Machine-learning estimates (not first-principles results)

ScPt(110) (Pm-3m)/Ga(001) (Cmce)
functional: ML-r2SCAN+rVV10
remark: this method failed a lab check
ideal work of separation: 2.12 J/m2

CuBS2(101) (I-42d)/MnS(100) (Fm-3m)
functional: ML-r2SCAN+rVV10
remark: this method failed a lab check
ideal work of separation: 0.83 J/m2

SrTiO3(100) (Pm-3m)/W(110) (Im-3m), coincidence cell 3
functional: ML-r2SCAN+rVV10
remark: this method failed a lab check
ideal work of separation: 2.46 J/m2

CaMg2As2(0001) (P-3m1)/KNbO3(100) (Amm2), coincidence cell 2
functional: ML-r2SCAN+rVV10
remark: this method failed a lab check
ideal work of separation: 0.63 J/m2

Na(111) (Im-3m)/ScPt3(111) (Pm-3m)
functional: ML-r2SCAN+rVV10
remark: this method failed a lab check
ideal work of separation: 1.61 J/m2

Fm-3m LuN(100) on Fm-3m Pt(111), fit 2
functional: ML-r2SCAN+rVV10
remark: this method failed a lab check
ideal work of separation: 2.46 J/m2

PbF2(110) (Fm-3m)/ZnS(110) (F-43m)
functional: ML-r2SCAN+rVV10
remark: this method failed a lab check
ideal work of separation: 0.77 J/m2

Fm-3m PrN(100) on Fd-3m Ge(110)
functional: ML-r2SCAN+rVV10
remark: this method failed a lab check
ideal work of separation: 1.13 J/m2